Within ML-r2SCAN+rVV10, C₂₂H₃₈Cl₂O₈P₂Pt in P-1, triclinic is found to have a magnetization M of 0.001 Bohr magnetons per atom.